CdScPSe (R3m), P vacancy by ML-DD-RSH-CAM (remark: further charges may be stable) => transition level above valence band (0/-1) 1.27 eV
CaMgSi2As4 (I-4), Si on the Mg site (Si_Mg) by ML-r2SCAN with HSE06 band edges (remark: further charges may be stable) => transition level above valence band (0/-1) 1.54 eV
Mg5SnGeN6 (C2), Al-on-Ge substitution (Al_Ge) by ML-HSE06 hybrid DFT (remark: further charges may be stable) => transition level above valence band (0/-1) 0.54 eV
AgZn2GaO4 (I-42m), vanadium-on-Ga substitution by ML-r2SCAN with HSE06 band edges (remark: further charges may be stable) => transition level above valence band (0/-1) 2.24 eV
NaPbB5O9 (P21/c), N-on-O substitution (N_O) by ML-DD-RSH-CAM (remark: further charges may be stable) => transition level above valence band (0/-1) 2.81 eV
La3CuSnSe7 (P63), Co-on-Sn substitution (Co_Sn) by ML-r2SCAN+rVV10 with HSE06 band edges (remark: further charges may be stable) => transition level above valence band (0/-1) 0.42 eV
Sr4Nb2O9 (P63/m), Sn-on-Nb substitution (Sn_Nb) by ML-r2SCAN with HSE06 band edges (remark: further charges may be stable) => transition level above valence band (0/-1) 1.33 eV
CdBeTe2 (Pna21), Te on the Be site (Te_Be) by ML-DD-RSH-CAM (remark: further charges may be stable) => transition level above valence band (0/-1) 1.65 eV
RuTe2 (Pnnm), F-on-Te substitution (F_Te) by ML-DD-RSH-CAM (remark: further charges may be stable) => transition level above valence band (0/-1) 0.35 eV
norsethite BaMg(CO3)2 (R-3c), K-on-Ba substitution (K_Ba) by ML-DD-RSH-CAM (remark: further charges may be stable) => transition level above valence band (0/-1) 2.01 eV
Sr3B2S6 (C2/c), Be-on-B substitution (Be_B) by ML-DD-RSH-CAM (remark: further charges may be stable) => transition level above valence band (0/-1) 1.11 eV
BaIn2O4 (P21/c), Br-on-O substitution (Br_O) by ML-r2SCAN with HSE06 band edges (remark: further charges may be stable) => transition level above valence band (0/-1) 2.87 eV
KHF2 (I4/mcm), S-on-F substitution (S_F) by ML-HSE06 hybrid DFT (remark: further charges may be stable) => transition level above valence band (0/-1) 5.38 eV
ordered CaGe0.5Si0.5N2 (I-4), C-on-N substitution (C_N) by ML-DD-RSH-CAM (remark: further charges may be stable) => transition level above valence band (0/-1) 2.31 eV
SrSeO3 (P21/m), Cl-on-O substitution (Cl_O) by ML-r2SCAN with HSE06 band edges (remark: further charges may be stable) => transition level above valence band (0/-1) 3.10 eV
Ga2AlSb3 (I-4m2), Sb on Ga's site by ML-r2SCAN+rVV10 with HSE06 band edges (remark: further charges may be stable) => transition level above valence band (0/-1) 1.22 eV